Surrogate-model predictions

Within ML-r²SCAN+rVV10, Pt-terminated delafossite-structured PtCoO2(0001) covered by CoAl(110) (remark: this method has passed no lab check, and failed one on pairs that react) is found to have an ideal work of separation (W_sep) of 5.7 J/m^2.
Within ML-r²SCAN+rVV10, rhombohedral SrSn2As2(0001) on an orthorhombic MoP2(021) substrate is found to have a separation work of 1 J/m^2.
orthorhombic Mo2C(010) on a cubic ScPt(111) substrate was studied in ML-r²SCAN+rVV10, where its separation work equals 3.6 J/m^2.
Within ML-r²SCAN+rVV10, Cmcm NaAlF4(010) on I-4 Cu2ZnSnS4(100) is found to have a separation work of 0.2 J/m^2.
Within ML-r²SCAN+rVV10, P4/mmm NbRu(111) on Pmmm KAuO2(010) (remark: this method failed a lab check: work of separation) is found to have a separation work of 1.3 J/m^2.
cubic FeCo(110) on an α-ThSiO4(100) substrate was studied in ML-r²SCAN+rVV10 (remark: this method failed a lab check: work of separation), where its separation work equals 1.3 J/m^2.
hexagonal BaAg5(11-21) on a cubic Cs2SnCl6(100) substrate was studied in ML-r²SCAN+rVV10 (remark: this method failed a lab check: work of separation), where its separation work equals 0.6 J/m^2.
Within ML-r²SCAN+rVV10, TaN(10-11) (P-6m2) on a hexagonal Ni3N(0001) substrate is found to have a separation work of 5.1 J/m^2.
Within ML-r²SCAN+rVV10, monoclinic Ni3Sn4(001) on an emplectite BiCuS2(001) substrate (remark: this method failed a lab check: work of separation) is found to have a separation work of 1.1 J/m^2.
P-3m1 PtSe2(0001) on R-3m KPrS2(0001) was studied in ML-r²SCAN+rVV10 (remark: this method failed a lab check: work of separation), where its separation work equals 0.3 J/m^2.
Within ML-r²SCAN+rVV10, hexagonal Co(0001) on a hexagonal Ti(10-11) substrate is found to have a separation work of 5 J/m^2.
Within ML-r²SCAN+rVV10, CsCl-type TmTl(111) on an apatite Ca5P3O12F(0001) substrate (remark: this method failed a lab check: work of separation) is found to have a separation work of 1.4 J/m^2.
Within ML-r²SCAN+rVV10, P63/mmc Ti2InN(0001) on P63/mmc CrSb(10-10) is found to have a separation work of 3.1 J/m^2.
Within ML-r²SCAN+rVV10, orthorhombic Nb2C(100) on a cubic HfB12(110) substrate is found to have a separation work of 4.7 J/m^2.
Within ML-r²SCAN+rVV10, cubic TmMg(110) on a rutile RuO2(110) substrate is found to have a separation work of 5.7 J/m^2.
Within ML-r²SCAN+rVV10, fcc Th(111) on an antiperovskite Ti3InN(100) substrate is found to have a separation work of 2.8 J/m^2.
tetragonal Ag2BaGeS4(001) on a spinel ZnAl2S4(100) substrate was studied in ML-r²SCAN+rVV10, where its separation work equals 0.9 J/m^2.
Within ML-r²SCAN+rVV10, Fm-3m PtSn2(111) on C2/m TiO(20-1) is found to have a separation work of 1.5 J/m^2.
Within ML-r²SCAN+rVV10, rhombohedral Cs2O(0001) on a β-Zr2N2S(0001) substrate is found to have a separation work of 0.5 J/m^2.
Within ML-r²SCAN+rVV10, tetragonal Ba3In2O6(001) on a tetragonal HgCdTe2(001) [zincblende (100)] substrate is found to have a separation work of 0.3 J/m^2.
Within ML-r²SCAN+rVV10, hexagonal Ni3N(11-21) on an orthorhombic Bi2O2S(021) substrate (remark: this method failed a lab check: work of separation) is found to have a separation work of 1.2 J/m^2.
Within ML-r²SCAN+rVV10, SnO2-terminated cubic perovskite-structured BaSnO3(001) covered by Cu(001) (remark: this method failed a lab check: a work of adhesion's change between two substrates) is found to have an ideal work of separation (W_sep) of 1.7 J/m^2.
hexagonal TaS2(0001) on an orthorhombic SrRuO3(010) substrate was studied in ML-r²SCAN+rVV10, where its separation work equals 1.1 J/m^2.
cubic TaN(100) on an orthorhombic Ba5Sb4(201) substrate was studied in ML-r²SCAN+rVV10 (remark: this method failed a lab check: work of separation), where its separation work equals 1 J/m^2.
Pnma Ru4Si3(001) on P6/mmm TiB2(0001) was studied in ML-r²SCAN+rVV10, where its separation work equals 5.5 J/m^2.
cubic LaZn(100) on a hcp Er(0001) substrate was studied in ML-r²SCAN+rVV10, where its separation work equals 2.4 J/m^2.
Within ML-r²SCAN+rVV10, cubic BAs(110) on a cubic Rb2S(110) substrate is found to have a separation work of 0.4 J/m^2.
Within ML-r²SCAN+rVV10, orthorhombic SrNbO3(010) on a cubic SrO(100) substrate (remark: this method failed a lab check: work of separation) is found to have a separation work of 1.5 J/m^2.
Within ML-r²SCAN+rVV10, P63/mmc PtSn(10-11) on P63/mmc MnTe(10-10) (remark: this method failed a lab check: work of separation) is found to have a separation work of 1.5 J/m^2.
rutile IrO2(100) on a tetragonal PdHg(111) substrate was studied in ML-r²SCAN+rVV10, where its separation work equals 1.7 J/m^2.
Within ML-r²SCAN+rVV10, Pm-3m ErMg(111) on Fm-3m KCl(100) (remark: this method failed a lab check: work of separation) is found to have a separation work of 0.4 J/m^2.
Within ML-r²SCAN+rVV10, Pm-3m Sc3InN(110) on P-3m1 ZrS2(0001) (remark: this method failed a lab check: work of separation) is found to have a separation work of 1.8 J/m^2.